| Crystal | Theory | Remark | Young's modulus [GPa] |
|---|---|---|---|
| a-Zn–Al–O (38.7 at.% Zn, 9.1 at.% Al and 52.3 at.% O) | ML-r2SCAN+rVV10 | a learned potential made the glass | 93 |